ML estimates for possibly hypothetical materials (not first-principles results):

Crystal, Theory, Remark, Threshold voltage shift ΔV_th [V]
"amorphous SiO2/HfO2 with a mixed-oxide dipole layer (75% Nb, 25% Pa)", ML-DFT-r2SCAN, a learned potential made the glass; this method failed a lab check; the HfO2 is largely crystalline, -0.216